Formula & Symmetry & System & Method & Remark & Result \\
\hline
Ti$_2$In$_5$ in contact with AlGaN$_2$(000$\bar{1}$) & - & - & ML-r2SCAN & - & energy per unit interface area 0.75 J/m^2 \\
AlAsP (P fraction 0.1875)/InAsP (P fraction 0.75) heterostructure, (001) orientation, at the in-plane lattice constant of GaAs & - & - & ML-HSE06+SOC & this method failed a lab check & VBO (AlAs$_{0.8125}$P$_{0.1875}$ relative to InAs$_{0.25}$P$_{0.75}$) -0.50 eV \\
crystalline IrMo on an a-HfO$_2$ substrate & - & - & ML-r2SCAN & a learned potential made the glass & W$_{sep}$ (unrelaxed) 2.79 J/m^2 \\
barium disilicate & Cmce & neutral Ba vacancy, Ba-rich & ML-r2SCAN & - & formation enthalpy 10.24 eV \\
Ba$_3$Ga$_4$O$_9$ & P$\bar{1}$ & C incorporated on the O sublattice & ML-DD-RSH-CAM & further charges may be stable & charge-state transition level (+1/0) referenced to the VBM 4.40 eV \\
Ag(111)/trigonal boria-structured B$_2$O$_3$(01$\bar{1}$1) interface & - & - & ML-r²SCAN+rVV10 with HSE06 band edges & - & barrier height Φ$_{Bn}$ 2.96 eV \\
ordered AgI$_{0.25}$Cl$_{0.75}$ & I$\bar{4}$2m & (102) surface plane & ML-r²SCAN+rVV10 & - & VBM depth below vacuum 6.27 eV \\
Rh(001) on Li-ended LiAlO2(101) (γ-LiAlO2 structure) & - & - & ML-r²SCAN+rVV10 with HSE06 band edges & - & barrier height Φ$_{Bn}$ 2.84 eV \\
ordered Sn$_{0.25}$Ge$_{0.75}$O$_2$ & Immm & Ni incorporated on the Sn sublattice & an ML model of the study of a defect (r²SCAN, against HSE06's band edges, with one trapped carrier's self-interaction removed) & further charges may be stable & ΔH$_f$ of the defect at E$_F$ = E$_{VBM}$ + E$_g$/2 in its most favorable growth limit 1.37 eV \\
YMgTl & P$\bar{6}$2m & - & ML-r2SCAN & - & bulk elastic modulus 59 GPa \\
non-crystalline In$_{0.89}$Y$_{0.06}$Sn$_{0.05}$O$_{1.525}$ & - & - & ML-r2SCAN & a learned potential made the glass & static dielectric constant ε$_0$ 16.2 \\
ZrO(NO3)2 & P-31c & - & ML-r²SCAN+rVV10 & - & electron effective mass 2.75 m₀ \\
Cs$_2$InAlS$_4$ & P$\bar{3}$m1 & (10$\bar{1}$0) surface plane & ML-r2SCAN & - & VBM depth below vacuum 4.08 eV \\
bismuth monophosphide & R3m & (10$\bar{1}$1) surface plane & ML-r²SCAN+D4 & - & specific surface energy 0.52 J/m^2 \\
CdGe$_3$Se$_4$ & R$\bar{3}$m & (01$\bar{1}$2) surface plane & ML-RPBE & - & E$_{ads}$(N) from RPBE 2.05 eV \\
Ca$_3$Zn$_3$Te$_2$O$_{12}$ & Ia$\bar{3}$d & N incorporated on the O sublattice & ML-r²SCAN with HSE06 band edges & further charges may be stable & charge-state transition level (0/-1) referenced to the VBM 2.68 eV \\
Sc$_2$Mn$_3$Rh & I4/mmm & (101) surface plane & an ML model of the study of adsorption in HSE06 (starting from r²SCAN's structures) & - & H adsorption energy (HSE06) -0.94 eV \\
La6ZnReH8N4Cl12 & P-1 & - & ML-r²SCAN+rVV10 & - & hole effective mass 20.9 m₀ \\
Nd2Ir2Zn & Immm & (011) surface & ML-r2SCAN & - & specific surface energy 1.25 J/m^2 \\
amorphous Hf2Sc2O7 on monolayer MoSe2 & - & - & ML-r²SCAN with hybrid band edges & a learned potential made the glass; this method failed a lab check & conduction band offset (Hf$_2$Sc$_2$O$_7$ relative to MoSe$_2$) 2.18 eV \\
non-crystalline Si$_{0.67}$Al$_{0.26}$Ti$_{0.07}$O$_{1.87}$ & - & - & ML-r2SCAN & a learned potential made the glass & ΔE$_f$ -2.97 eV atom⁻¹ \\
fcc Au(110)/cubic Rb$_2$PbCl$_6$(111) & - & - & ML-r²SCAN+rVV10 with HSE06 band edges & this method failed a lab check & barrier height Φ$_{Bn}$ 0.01 eV \\
CaAlC2 & C2/m & (10-1) surface & ML-r²SCAN+rVV10 & - & VBM depth below vacuum 3.13 eV \\
C$_{13}$H$_{15}$N$_3$O$_2$ & P$\bar{1}$ & - & ML-r²SCAN+D4 & - & isotopically pure average lattice thermal conductivity at 300 K (r2SCAN, BTE) 1.75 W/(m K) \\
non-crystalline Ta$_{0.43}$W$_{0.35}$La$_{0.18}$Si$_{0.04}$O$_{2.475}$ & - & - & ML-r²SCAN+rVV10 & a learned potential made the glass & energy of formation -2.84 eV atom⁻¹ \\
CoCrCl$_6$ & C2 & - & ML-r²SCAN+U+rVV10 & - & electron effective mass 5.7 m₀ \\
Tl$_2$CuAsS$_4$ & I$\bar{4}$ & - & ML-r²SCAN+rVV10 & - & electron effective mass 0.66 m₀ \\
non-crystalline Ti$_{0.79}$La$_{0.13}$Al$_{0.08}$O$_{1.895}$ & - & - & ML-r²SCAN with HSE06's shift & a learned potential made the glass; this method failed a lab check & estimated Tauc band gap 4.13 eV \\
quadruple perovskite Cu$_3$CdFe$_4$O$_{12}$ & - & - & ML-r²SCAN+U & - & modulus of rigidity 90 GPa \\
Nb(110)/scheelite-structured CaWO$_4$(001) interface & - & - & ML-r²SCAN+rVV10 with HSE06 band edges & - & barrier height Φ$_{Bn}$ 1.14 eV \\
amorphous W53Hf38Zr9 oxide & - & - & ML-r²SCAN with HSE06's shift & a learned potential made the glass; this method failed a lab check & estimated Tauc band gap 4.18 eV \\
barium manganese tetrafluoride & I4/mcm & - & ML-r2SCAN & - & hole effective mass 18.3 m₀ \\